Surrogate-model predictions.

When a RhGa/InAlP$_{2}$(001) Schottky contact is calculated with ML-r²SCAN with HSE06 band edges (remark: this method failed a lab check), the electron barrier is 1.16 eV.